Surrogate-model predictions

Calculations on diffusion of interstitial Sr in zinc(II) selenide (doubly positive) with ML-r2SCAN meta-GGA yield a migration barrier of 1.18 eV.
With surrogate r2SCAN meta-GGA, we obtain for v<sub>Zn</sub>-mediated La<sub>Zn</sub> diffusion in zinc(II) oxide (singly negative) a migration barrier of 1.61 eV.
Calculations on v<sub>Ga</sub>-mediated Li<sub>Ga</sub> diffusion in gallium(III) antimonide (singly positive) with ML-predicted r2SCAN meta-GGA yield a migration barrier of 1.27 eV.
Calculations on v<sub>O</sub>-mediated Cl<sub>O</sub> diffusion in zirconium oxide [P4<sub>2</sub>/nmc] (tetragonal, singly negative) with ML-r2SCAN meta-GGA yield a migration barrier of 2.82 eV.
With surrogate r2SCAN meta-GGA, we obtain for v<sub>Mg</sub>-mediated Sr<sub>Mg</sub> diffusion in magnesia (doubly negative) a migration barrier of 2.56 eV.
With surrogate HSE06 hybrid DFT, we obtain for diffusion of interstitial Ru in germanium (doubly positive) a migration barrier of 1.09 eV.
Calculations on diffusion of interstitial Pt in aluminium nitride (singly positive) with estimated r2SCAN meta-GGA yield a migration barrier of 1.12 eV.
Calculations on Ge migration by the interstitial mechanism in LiTaO3 [R3c] (rhombohedral, charge 0) with surrogate r2SCAN meta-GGA yield a migration barrier of 0.84 eV.
Calculations on diffusion of interstitial Si in calcium difluoride [Fm-3m] (fluorite-type, doubly positive) with surrogate r2SCAN meta-GGA yield a migration barrier of 1.46 eV.
Calculations on diffusion of interstitial Cr in elemental silicon (singly positive) with ML-predicted r2SCAN meta-GGA yield a migration barrier of 0.75 eV.
With ML-estimated r2SCAN meta-GGA, we obtain for Ca migration by the interstitial mechanism in WS2 [P63/mmc] (bulk 2H, charge +2) a migration barrier of 1.4 eV.
Calculations on diffusion of interstitial N in dicopper oxide [Pn-3m] (cuprite, triply positive) with surrogate r2SCAN meta-GGA yield a migration barrier of 0.92 eV.
Calculations on diffusion of interstitial Cu in silicon dioxide [P3<sub>2</sub>21] (α-quartz, net charge 0) with estimated r2SCAN meta-GGA yield a migration barrier of 0.14 eV.
With ML-predicted r2SCAN meta-GGA, we obtain for diffusion of interstitial In in hafnium dioxide [P2<sub>1</sub>/c] (monoclinic, triply positive) a migration barrier of 2.36 eV.
Calculations on diffusion of interstitial Co in yttrium trifluoride [Pnma] (orthorhombic, net charge 0) with ML-predicted HSE06 hybrid DFT yield a migration barrier of 0.67 eV.
Calculations on diffusion of interstitial N in cadmium(II) telluride (singly negative) with estimated HSE06 hybrid DFT yield a migration barrier of 1.02 eV.
Calculations on diffusion of interstitial Mo in scandium(III) oxide [Ia-3] (bixbyite, singly positive) with surrogate r2SCAN meta-GGA yield a migration barrier of 1.99 eV.
Calculations on Cr migration by the interstitial mechanism in Ga2O3 [C2/m] (β-phase, charge 0) with surrogate r2SCAN meta-GGA yield a migration barrier of 0.39 eV.
With ML-r2SCAN meta-GGA, we obtain for diffusion of interstitial Sn in indium sesquioxide [Ia-3] (bixbyite, net charge 0) a migration barrier of 1.32 eV.
With surrogate HSE06 hybrid DFT, we obtain for diffusion of interstitial Ta in trisilicon tetranitride [P6<sub>3</sub>/m] (β-phase, singly positive) a migration barrier of 0.97 eV.
Calculations on diffusion of interstitial Ta in ordered Hf<sub>0.5</sub>Zr<sub>0.5</sub>O<sub>2</sub> [Pc] (ordered ferroelectric, triply positive) with ML-predicted r2SCAN meta-GGA yield a migration barrier of 2.34 eV.
Calculations on diffusion of interstitial Ta in yttrium aluminum garnet [Ia-3d] (garnet, net charge 0) with ML-r2SCAN meta-GGA yield a migration barrier of 1.12 eV.
Calculations on diffusion of interstitial B in lanthanum aluminum oxide [R-3c] (rhombohedral, singly negative) with ML-estimated r2SCAN meta-GGA yield a migration barrier of 1.82 eV.
Calculations on v<sub>Si</sub>-mediated S<sub>Si</sub> diffusion in carborundum [P6<sub>3</sub>mc] (4H, net charge 0) with ML-predicted HSE06 hybrid DFT yield a migration barrier of 5.5 eV.
With ML-predicted r2SCAN meta-GGA, we obtain for diffusion of interstitial Mn in aluminium oxide [C2/m] (θ-phase, triply positive) a migration barrier of 0.97 eV.
With ML-r2SCAN meta-GGA, we obtain for diffusion of interstitial Sc in strontium titanium oxide [I4/mcm] (tetragonal, triply positive) a migration barrier of 1.61 eV.
Calculations on Ta migration by the interstitial mechanism in ZrSiO4 [I41/amd] (zircon-type, charge +5) with ML-r2SCAN meta-GGA yield a migration barrier of 1.1 eV.
With estimated r2SCAN meta-GGA, we obtain for diffusion of interstitial Pt in zinc(II) sulfide [F-43m] (zinc-blende, singly positive) a migration barrier of 0.47 eV.